Surrogate-model predictions.

1. HfMo<sub>3</sub>Nb<sub>8</sub> [P3m1]: ML-DFT-r2SCAN highest plasma frequency 4.7 eV
2. Ba<sub>6</sub>Sc<sub>2</sub>Al<sub>4</sub>S<sub>15</sub> [P2/c]: ML-DFT-r2SCAN estimated least direct gap 2.7 eV